# Machine-learning estimates for real and hypothetical materials

ZnBe3Se4 (space group Pmn21), In on Se's site by ML-r2SCAN, against HSE06's band edges -> deepest defect energy level (above the VBM or below the CBM, whichever is closer) 1.74 eV
CuMgP2O7 (space group P21/c, #14) by ML-DFT-r2SCAN -> second-order elastic constant C66 57.6 GPa
CaAl2Se3 (space group C2/m, #12) by ML-DFT-r2SCAN -> elastic modulus (E) 42.7 GPa
Mg2Ti4Al2ZnN3 (space group R-3m) by ML-DFT-r2SCAN -> second-order elastic constant C11 298 GPa
Ti6MnAl (space group P2, #3) by ML-DFT-r2SCAN -> energy width of the spin-wave spectrum 228 meV
Ag(100)/ScSi(010) interface by ML-r2SCAN+rVV10 -> contact potential difference Φ(Ag) − Φ(ScSi) 1.65 eV
La6CoRh2Au (space group R3, #146) by ML-DFT-r2SCAN -> lowest bulk plasmon energy 10.4 eV
Rb2BaSe2 (space group Ibam) by ML-r2SCAN+rVV10 -> highest long-wavelength LO phonon frequency ωLO 170 1/cm
(10-14)-oriented NiZrO3 surface (space group R-3, #148) by ML-r2SCAN+U -> predicted E_gap at the surface 3.39 eV
SiHo2Se3 (space group P-3m1, #164) by ML-r2SCAN+rVV10 (remark: probably metallic, and in good metals electrons carry most of the heat) -> κL,min 0.516 W/m-K
monoclinic Eu2Mo3O12 by ML-r2SCAN shifted to the HSE06 gap -> long-wavelength index of refraction 2.05
La3InO6 (space group R-3) by ML-DFT-r2SCAN -> effective hole mass for density of states calculations 9.5 m₀